Surrogate-model predictions

surrogate r²SCAN+rVV10 gives rock-salt LaBi(100) covered by cubic TiIr3(111) a work of separation of 2.52 J/m².
surrogate r²SCAN+rVV10 predicts that orthorhombic Ge2ON2(110) covered by body-centered tetragonal In(101) (remark: this method failed a lab check: work of separation) has a work of separation of 1.47 J/m².
surrogate r²SCAN+rVV10 gives monoclinic SrSiO3(11-1) covered by hexagonal ScB2(11-20) (remark: this method failed a lab check: work of separation) a work of separation of 1.12 J/m².
surrogate r²SCAN+rVV10 predicts that rhombohedral RbSmO2(10-14) covered by tetragonal Ta5Si3(110) (remark: this method failed a lab check: work of separation) has a work of separation of 1.64 J/m².
surrogate r²SCAN+rVV10 predicts that cubic CuI(110) covered by tetragonal AlInAs2(100) [zincblende (110)] has a work of separation of 1.01 J/m².
surrogate r²SCAN+rVV10 predicts that rhombohedral Ni3Se2(11-20) covered by bcc Mo(100) has a work of separation of 4.41 J/m².
surrogate r²SCAN+rVV10 gives rhombohedral Al2O3(11-23) covered by AlB2-type YSi2(11-20) (remark: this method failed a lab check: work of separation) a work of separation of 1.31 J/m².
surrogate r²SCAN+rVV10 gives I4/mcm Co2B(110) on R3m Sb2TeSe2(0001) (remark: this method failed a lab check: work of separation) a work of separation of 2.06 J/m².